ML-DFT-r2SCAN gives Sr2ZrO(VO4)2 [Cc] a predicted VBM–CBM gap of 3.15 eV.
ML-DFT-r2SCAN predicts that K3WS3F3 [R3, #146] has a predicted VBM–CBM gap of 2.39 eV.
ML-DFT-r2SCAN predicts that MgIrSi2 [Immm, #71] (remark: without LO-TO splitting) has an ω_max(Γ) of 450 cm-1.
ML-DFT-r2SCAN gives the (100) facet of CaMnCdCu2TeS4 [C2, #5] a surface energy of 0.41 J m-2.
ML-DFT-HSE06 gives N replacing S in stannic sulfide (SnS2) [P63mc, #186] (remark: further charges may be stable) a (0/-) defect level above the top of the valence band of 1.39 eV.
ML-r²SCAN+rVV10 predicts that non-crystalline Si0.57Mg0.3P0.13O1.765 (remark: a learned potential made the glass) has a material density of 2.52 g/cm3.
an ML model of a learned potential gives non-crystalline Si0.51Al0.3Ta0.19O1.945 a mass density ρ_m of 3.31 g/cm3.
ML-r²SCAN+rVV10 gives the (101) surface of LiInTe2 [I-42d] a valence band maximum below the vacuum level of 5.45 eV.
ML-DFT-r2SCAN gives the (10-10) facet of Ba2ThO3 [P63/mmc, #194] an E_vac − E_F of 2.49 eV.
ML-r²SCAN with HSE06 band edges gives an YNi3 contact to GaN(10-10) (remark: this method failed a lab check) a Schottky barrier height for electrons of 1.18 eV.
an ML model of a dielectric-dependent hybrid + spin-orbit coupling predicts that the junction between β-(InxGa1−x)2O3 (x = 0.125) and β-ScxLu1−xGaO3 (x = 0.75) on a (001) β-Ga2O3 substrate (remark: this method failed a lab check) has a conduction band discontinuity ΔE_c (positive if higher in β-Sc0.75Lu0.25GaO3) of 1.18 eV.
ML-DFT-r2SCAN gives an isolated S impurity in bcc molybdenum a dissolution energy from the elemental solute of 1.24 eV.